According to ML-r²SCAN, Ho-211 (BaHo2CuO5) has a polaron-renormalised hole mass of 14.5 m_0.

According to ML-r²SCAN, SrSe2 (space group I4/mcm, tetragonal) has a polaron-renormalised hole mass of 0.56 m_0.

According to ML-r2SCAN+rVV10 and r2SCAN, Ca2CdSb2 (space group Ibam, orthorhombic) has a polaron-renormalised hole mass of 0.306 m_0.

According to ML-r²SCAN, BaZn3TiN4 (space group Pmn21, orthorhombic) has a polaron-renormalised hole mass of 2.04 m_0.

According to ML-r2SCAN+rVV10 and r2SCAN, In3Bi3Se2S7 (space group R3m) has a polaron-renormalised hole mass of 1.57 m_0.

According to ML-r2SCAN+rVV10 and r2SCAN, Sr5OS4 (space group I4, tetragonal) has a polaron-renormalised hole mass of 2.25 m_0.

At the ML-r2SCAN+rVV10 and r2SCAN level, In4Te4SeS (space group C2/m, monoclinic) shows a polaron-renormalised hole mass of 0.77 m_0.

According to ML-r2SCAN+rVV10 and r2SCAN, Ba5OSe4 (space group I4, tetragonal) has a polaron-renormalised hole mass of 2.40 m_0.

At the ML-r2SCAN+rVV10 and r2SCAN level, MgCdTe2 (space group Pmc21) shows a polaron-renormalised hole mass of 0.87 m_0.

According to ML-r²SCAN, silver molybdate (Ag2MoO4) (space group Fddd, orthorhombic) has a polaron-renormalised hole mass of 4.3 m_0.

According to ML-r2SCAN+rVV10 and r2SCAN, CoP2S6 (space group C2) has a polaron-renormalised hole mass of 1.58 m_0.

At the ML-r²SCAN level, lithium strontium germanate (Li2SrGeO4) (space group I-42m, tetragonal) shows a polaron-renormalised hole mass of 7.8 m_0.